Machine-learning estimates, not calculations

α-aluminium oxide (R3̄c), Mo_Al–Y_Al by ML-estimated HSE06 (remark: shallow levels aren't counted) → transition level above valence band (+1/0) 4.38 eV
HfO2 (Pca21), Mo on Hf's site next to interstitial H by surrogate HSE06 (remark: shallow levels aren't counted) → transition level above valence band (-4/-5) 5.62 eV
4H-SiC (P63mc), Pt on Si's site next to Si on C's site by estimated HSE06 (remark: shallow levels aren't counted) → transition level above valence band (-1/-2) 2.68 eV
rutile titania, Te_O–Feᵢ by ML-estimated HSE06 (remark: shallow levels aren't counted) → transition level above valence band (+6/+5) 0.88 eV
beta-Si3N4 (P63/m), Y on Si's site next to Y on Si's site by ML-predicted HSE06 (remark: shallow levels aren't counted) → transition level above valence band (-1/-2) 1.71 eV
A-type lanthanum(III) oxide, Mn_La–Liᵢ by estimated HSE06 (remark: shallow levels aren't counted) → transition level above valence band (0/-1) 3.77 eV
h-boron nitride (P6₃/mmc), substitutional Ti impurity at the B site adjacent to interstitial vanadium by estimated HSE06 (remark: shallow levels aren't counted) → transition level above valence band (+1/0) 3.5 eV
β-Ga2O3 (C2/m), Sr on Ga's site next to Ti on Ga's site by ML-predicted HSE06 (remark: shallow levels aren't counted) → transition level above valence band (0/-1) 4.17 eV
C (Fd-3m), Co on C's site next to interstitial C by surrogate HSE06 (remark: shallow levels aren't counted) → transition level above valence band (0/-1) 3.02 eV
α-germanium, Crᵢ–Fᵢ by surrogate HSE06 (remark: shallow levels aren't counted) → transition level above valence band (+1/0) 0.39 eV
ordered Hf₀.₅Zr₀.₅O₂ (Pc), Ca_Zr–Li_Hf, atomically ordered alloy by estimated HSE06 (remark: shallow levels aren't counted) → transition level above valence band (0/-1) 1.14 eV
wurtzite gallium(III) nitride (P6₃mc), Cᵢ–Liᵢ by estimated HSE06 (remark: shallow levels aren't counted) → transition level above valence band (0/-1) 3.12 eV